Q: What does ML-r²SCAN+rVV10 give for SbAs2P (space group R3m)?
A: The B0 is 35.0 GPa.

Q: What does ML-r²SCAN+rVV10 with HSE06 band edges give for Pnnm In4Se3(010) on F-43m BN(100)?
A: The band offset VBM(film) − VBM(substrate) is 1.82 eV.

Q: What does ML-HSE06 give for amorphous Si64Al25Y7Ti4 oxynitride with 6% N (remark: a learned potential made the glass)?
A: The predicted electronic band gap taking tail states into account is 4.33 eV.

Task: estimate the ML model of a learned potential result for amorphous Y-Si-Ti-O-N (cation ratio Y:Si:Ti = 51:43:6, N/(N+O) = 0.07).
Answer: mass density ρm 4.01 g/cm^3

Q: What does ML-r²SCAN with HSE06 band edges give for a Li dopant on a Sr site (Li_{Sr}) in ScCuSrSe3 (space group P2_1/m) (remark: further charges may be stable)?
A: The (+1/0) thermodynamic transition level above the valence band edge is 0.01 eV.

Q: What does ML-r2SCAN give for Rh4In6ScCa6 (space group R-3m)?
A: The B0 is 63 GPa.

Q: What does ML-r2SCAN give for the (100) face of MnTe2O6 (space group P4_2/mnm)?
A: The specific surface energy is 0.51 J/m².

Task: estimate the ML-HSE06 result for the (001) face of TiO4C (space group P2_1/c) (from the bulk band edges).
Answer: VBM depth below vacuum 9.10 eV